# Output of a DFT surrogate for possibly hypothetical materials

When a (001)-oriented Cs2LaBiS4 surface in #10 is calculated with ML-r2SCAN+rVV10, the γ_surf is 0.4 J m⁻².